Neither calculated nor measured, every value below is a machine-learned model's estimate of what the named method would find. Some random noise has been added.

In ML-predicted r2SCAN+rVV10, the relaxed interfacial work of separation associated with the Cr(110)/Ta-terminated tungsten carbide-structured TaN(0001) interface after the addition of 2.7 atoms/nm² of P (remark: this method has passed no lab check, and failed one on pairs that react) is 4.20 J/m².
With exchange and correlation described by ML-predicted r2SCAN+rVV10, the relaxed separation energy per unit area for NiAl(110) on YOF(0001) with O impurities at 9.1e14 cm⁻² where the two meet (remark: this method failed a lab check: a work of adhesion's change between two substrates) is 0.7 J/m².
For the relaxed work of separation for NiAl(110) in contact with YB2(10-11) across an interface containing 5.3e14 atoms/cm² of O (remark: this method has passed no lab check, and failed one on pairs that react), the ML-predicted r2SCAN+rVV10 value is 0.8 J/m².
ML-predicted r2SCAN+rVV10 | the Mg(0001)/NbC(001) interface after the addition of F at 4.5 atoms per nm² (remark: this method has passed no lab check, and failed one on pairs that react) | interfacial work of separation | 1.51 J/m²
In ML-predicted r²SCAN, the interfacial work of separation associated with In(101) on YF3(111) with Zr at 1/2 monolayer coverage between them (remark: not checked against measurements) is 0.3 J/m².
We report the ML-predicted r²SCAN relaxed separation work (lower of the values for leaving the impurity on the film or on the substrate) for the Sr(001)-on-Zr-terminated ZrB2(0001) interface carrying H at 2/3 monolayer coverage (remark: not checked against measurements) as about 1.2 J/m².
